Surrogate-model predictions

Crystal; Symmetry; Case; Theory; Result
polar orthorhombic HfO2; -; +1 state of interstitial Pd; ML-estimated r2SCAN; migration energy 1.69 eV
ZnO; P63mc; diffusing Ni interstitials with charge +1, wurtzite; surrogate r2SCAN; energy barrier for diffusion (excluding formation) 0.48 eV
ZnS; F-43m; Ta migration by the vacancy mechanism, zinc-blende, on Zn's site, paired with a vacancy of Zn, charge +1; ML-HSE06; migration energy 1.81 eV
bixbyite Sc2O3; -; interstitial Pt with charge 0; estimated r2SCAN; migration barrier 1.5 eV
GaP; -; vacancy-mediated Mn_Ga (V_Ga partner), q = +1, zinc-blende; surrogate r2SCAN; rate-limiting migration barrier 2.32 eV
garnet Y3Al5O12; -; Ge atom at an interstitial site with charge +2; ML-predicted r2SCAN; long-range migration barrier 0.99 eV
YF3; Pnma; +2 state of mobile interstitial Fe, orthorhombic; ML-r2SCAN; long-range migration barrier 1.61 eV
α-Al2O3; -; mobile interstitial W with charge +6; surrogate r2SCAN; activation energy for migration 4.24 eV